Neural-network predictions (not calculations)

Calculations on Ce7Y2Pt2Ir2O24 in P31m with ML-r2SCAN yield a B0 of 189 GPa.